These calculated values have been blurred a little, so none is exact.

We report the approximate DFT (r2SCAN) vacancy–solute binding energy (positive values indicate attraction) for vacancy-assisted diffusion of substitutional Cr on Pt sites in fcc Pt (remark: In r2SCAN the guest polarises the host, so that the supercell has 14 Bohr magnetons at the lowest form, and 8 at the saddle) as 0.0 eV.
[approximate DFT (r2SCAN)] The vacancy–solute binding energy (positive values indicate attraction) for Co migration by the vacancy mechanism in Ni (Fm-3m, fcc, on Ni's site, paired with a vacancy of Ni) is about 0.0 eV.
The short answer is that the approximate DFT (r2SCAN) vacancy–solute binding energy (positive values indicate attraction) for Ta migration by the vacancy mechanism in Al (Fm-3m, fcc, on Al's site, paired with a vacancy of Al) is 0.1 eV.
Q: What is the approximate DFT (r2SCAN) vacancy–solute binding energy (positive values indicate attraction) for Pt migration by the vacancy mechanism in W (Im-3m, bcc, on W's site, paired with a vacancy of W)? A: about 0.8 eV.
Result for vacancy-assisted diffusion of substitutional Si on Ag sites in fcc Ag, approximate DFT (r2SCAN) level, vacancy–solute binding energy (positive values indicate attraction): 0.15 eV.
The vacancy–solute binding energy (positive values indicate attraction) for vacancy-assisted diffusion of substitutional Mo on Nb sites in bcc Nb, according to approximate DFT (r2SCAN), is about 0.07 eV.
Question: For vacancy-assisted diffusion of substitutional vanadium on Ta sites in bcc Ta, what is the vacancy–solute binding energy (positive values indicate attraction) in approximate DFT (r2SCAN)? Answer: about 0.18 eV.
Approximate DFT (r2SCAN) vacancy–solute binding energy (positive values indicate attraction) for Zr migration by the vacancy mechanism in Al (Fm-3m, fcc, on Al's site, paired with a vacancy of Al): 0.10 eV.
Evaluating the vacancy–solute binding energy (positive values indicate attraction) for vacancy-assisted diffusion of substitutional Mo on Ru sites in hcp Ru with approximate DFT (r2SCAN) gives 0.0 eV.
The approximate DFT (r2SCAN) number for the vacancy–solute binding energy (positive values indicate attraction) of vacancy-assisted diffusion of substitutional Cu on Mo sites in bcc Mo is about 0.2 eV.
When vacancy-assisted diffusion of substitutional Sn on Ag sites in fcc Ag is treated with approximate DFT (r2SCAN), the vacancy–solute binding energy (positive values indicate attraction) is about 0.18 eV.
Going by approximate DFT (r2SCAN), the vacancy–solute binding energy (positive values indicate attraction) for Si migration by the vacancy mechanism in Mo (Im-3m, bcc, on Mo's site, paired with a vacancy of Mo) should be 0.2 eV.
The table lists the approximate DFT (r2SCAN) vacancy–solute binding energy (positive values indicate attraction) for vacancy-assisted diffusion of substitutional Pt on W sites in bcc W as about 0.8 eV.
For reference, the approximate DFT (r2SCAN) vacancy–solute binding energy (positive values indicate attraction) for vacancy-assisted diffusion of substitutional Ga on Rh sites in fcc Rh is about 0.1 eV.
Approximate DFT (r2SCAN) | Co migration by the vacancy mechanism in Au (Fm-3m, fcc, on Au's site, paired with a vacancy of Au) | vacancy–solute binding energy (positive values indicate attraction) | 0.06 eV
Here the vacancy–solute binding energy (positive values indicate attraction) for vacancy-assisted diffusion of substitutional Re on W sites in bcc W (remark: The final single points moved r2SCAN's barrier by +0.27 eV, so it depends on the k-points, or on which electronic state a run finds) is given by approximate DFT (r2SCAN) as about 0.23 eV.
